Estimates, from a fitted model

For each compound: ML-estimated band gap [electron-volts]; ML-estimated formation enthalpy per atom [eV/atom]; ML-estimated bulk modulus [GPa]
Mg7SnGe3O15 = 5.4 -2.65 132
ZnGeSb2 = 0.54 -0.08 57
LuY0.5Cr0.5O3 = 3.1 -3.53 180
CsMnO2 = 1.8 -1.93 49.9
P0.31InAs0.69 = 0.64 -0.32 61
CsTl2Bi3Se6 = 0.43 -0.49 33.3
Na2Ga2GeTe6 = 1.3 -0.54 19.2
CsTl0.2Cu0.8SbTe3 = 0.53 -0.46 20.4
CsCu3Pr2Te5 = 0.9 -1.04 34.9
V0.4Nb0.6S2 = 0.58 -1.12 55
MnGeC2 = 1.5 0.24 114
Ge0.8Sn0.2O (Fm-3m) = 2.2 -1.38 43.2
P0.32As0.68 = 0.24 -0.01 33.5
Ga0.3Bi0.7CoO3 = 1.8 -1.42 110
CeSeF = 2.1 -3.23 86
Ag2Se0.01S2.99 (Fdd2) = 1.8 -0.07 31.0